Rough figures, taken from calculations and perturbed at random.

The approximate HSE data give the (+3/+1) defect level above the top of the valence band for the C<sub>O</sub>–F<sub>i</sub> center in low quartz (silica) (remark: C_O–F_i(+3) can rearrange into a lower defect; C_O–F_i(+3) may not be converged; C_O–F_i can rearrange into a lower defect; the host may rearrange around C_O–F_i(+3)) as 0.65 eV.
If approximate r²SCAN is used for diffusion of the F<sub>N</sub>-V<sub>N</sub> complex in WC-type tantalum nitride (No. 187), the resulting migration barrier within the (0 0 1) plane is 3.46 eV.
The approximate HSE pairing energy for neutral defects (positive = bound) for B on Si's site next to N on C's site in 4H-SiC (P63mc) is about 3.53 eV.
Evaluating the ΔE<sub>c</sub> (AlAs<sub>0.1875</sub>Sb<sub>0.8125</sub> relative to InAs<sub>0.9375</sub>Sb<sub>0.0625</sub>) for InAs0.9375Sb0.0625/AlAs0.1875Sb0.8125 on GaSb(001) with approximate HSE06 + spin-orbit coupling gives about 1.22 eV.
At the approximate r²SCAN level, the E<sub>m</sub> in the (0 0 1) plane (upper bound) for interstitial beryllium (Be<sub>i</sub>) diffusion in ordered crystalline IGZO (No. 10, q = +2) is 1.3 eV.
The table lists the approximate HSE (+1/−1) defect level above the top of the valence band for the N<sub>O</sub>–S<sub>O</sub> center in monoclinic hafnium oxide (No. 14) (remark: a level of N_O–S_O may be missing) as 2.43 eV.
Note that the approximate r²SCAN (+2/0) defect level above the top of the valence band for the H<sub>i</sub>–H<sub>i</sub> center in monoclinic zirconia is 3.02 eV.
For the metastable (−3/−4) defect level above the top of the valence band for the Ca<sub>Hf</sub>–Ca<sub>Hf</sub> center in monoclinic hafnium oxide (No. 14), the approximate HSE value is 1.7 eV.
For the (−1/−2) defect level above the top of the valence band for the Sr<sub>La</sub>–Zr<sub>La</sub> center in hexagonal lanthanum oxide (remark: the host may rearrange around Sr_La–Zr_La(-1)), the approximate HSE value is about 4.85 eV.
The approximate HSE result for the migration barrier in all three dimensions of diffusion of the Zr<sub>Al</sub>-V<sub>Al</sub> complex in zinc blende aluminum arsenide (No. 216, q = -2) is about 1.4 eV.
Based on approximate r2SCAN+rVV10 with HSE06 band edges, the ΔE<sub>c</sub> (CdI<sub>2</sub> relative to GaS) for 1L-CdI<sub>2</sub>/1L-GaS is estimated at 0.29 eV.
For diffusion of the Ge<sub>Ir</sub>-V<sub>Ir</sub> complex in fcc iridium (No. 225), approximate r²SCAN gives the vacancy formation energy as about 1.2 eV.
Turning to Sb<sub>2</sub>TeSe<sub>2</sub> (0001) [R3m] grown on CuAlTe<sub>2</sub> (110) [I-42d], the approximate r2SCAN+rVV10 with HSE06 band edges ΔE<sub>v</sub> (Sb<sub>2</sub>TeSe<sub>2</sub> relative to CuAlTe<sub>2</sub>) amounts to 0.39 eV.
